Sr4Ta2O9 (P-3c1) by an ML model of a calculation of effective masses (r²SCAN on HSE06's structure, without spin-orbit coupling) -> direction-averaged hole mass 8.8 m_0
BScSe₃ (P2₁/c, monoclinic) by ML-r2SCAN -> mh* 0.82 m_0